Surrogate-model predictions

crystal & method & remark & work of separation [J/m²] \\
\hline
Cu2ZnGeS4 (001) [I-42m] on a CaTiO3 (010) [Pnma] substrate & estimated r2SCAN+rVV10 & - & 0.96 \\
ZrSiSe (001) [P4/nmm] on an Al (100) [Fm-3m] substrate & estimated r2SCAN+rVV10 & - & 0.51 \\
Pm-3m ScPd3(111) on C2/m NbTe2(20-1) & estimated r2SCAN+rVV10 & - & 1.63 \\
NdB6 (111) [Pm-3m] on a ZnSe (110) [F-43m] substrate & estimated r2SCAN+rVV10 & this method failed a lab check: work of separation & 0.59 \\
Cmcm ZrGe2(010) on I4/mmm Y2BiO2(001) & estimated r2SCAN+rVV10 & - & 3.38 \\
P4/mmm FePt(001) on I4/mmm TiGa3(001) & estimated r2SCAN+rVV10 & - & 5.13 \\
KPrO2 (10-14) [R-3m] on a GeSe (001) [Pnma] substrate & estimated r2SCAN+rVV10 & - & 0.49 \\
LaZn (100) [Pm-3m] on a SrHBr (001) [P4/nmm] substrate & estimated r2SCAN+rVV10 & this method failed a lab check: work of separation & 0.4 \\
Th3N4 (0001) [R-3m] on a Li2Te (111) [Fm-3m] substrate & estimated r2SCAN+rVV10 & - & 0.78 \\
Co(0001) on ZrSi(210) (FeB structure) & estimated r2SCAN+rVV10 & this method has passed no lab check, and failed one on pairs that react & 3.61 \\
P63/mmc Ti2GaC(0001) on Pm-3m PrHg(110) & estimated r2SCAN+rVV10 & - & 2.73 \\
WC (10-10) [P-6m2] on a Co (100) [Fm-3m] substrate & estimated r2SCAN+rVV10 & - & 5.15 \\
SrPd2 (111) [Fd-3m] on a Sm (0001) [P63/mmc] substrate & estimated r2SCAN+rVV10 & - & 2.1 \\
TaNi2 (112) [I4/mmm] on a Pd3S (110) [Cmcm] substrate & estimated r2SCAN+rVV10 & - & 4.42 \\
Ag (110) [Fm-3m] on a Na2PtO2 (011) [Immm] substrate & estimated r2SCAN+rVV10 & this method failed a lab check: work of separation & 0.72 \\
Pm-3n V3Sb(100) on Fm-3m NaBr(100) & estimated r2SCAN+rVV10 & this method failed a lab check: work of separation & 0.57 \\
Pt3Ge (101) [I4/mcm] on a CaCO3 (10-14) [R-3c] substrate & estimated r2SCAN+rVV10 & this method failed a lab check: work of separation & 0.68 \\
SrMg (100) [Pm-3m] on a ScF3 (110) [Pm-3m] substrate & estimated r2SCAN+rVV10 & this method failed a lab check: work of separation & 0.82 \\
TaGe2 (10-10) [P6222] on an Ag2GeO3 (001) [P212121] substrate & estimated r2SCAN+rVV10 & this method failed a lab check: work of separation & 2.46 \\
ErAs (100) [Fm-3m] on a V5Si3 (100) [I4/mcm] substrate & estimated r2SCAN+rVV10 & - & 2.48 \\
Lu2O3 (110) [Ia-3] on a Mg2SiO4 (010) [Pnma] substrate & estimated r2SCAN+rVV10 & - & 1.77 \\
Tl (10-10) [P63/mmc] on a Pb2O3 (10-2) [P21/c] substrate & estimated r2SCAN+rVV10 & this method failed a lab check: work of separation & 1 \\
Cs (111) [Im-3m] on a W (111) [Im-3m] substrate & estimated r2SCAN+rVV10 & - & 1.02 \\
Fddd RuGa2(001) on F-43m InP(111)B & estimated r2SCAN+rVV10 & - & 1.93 \\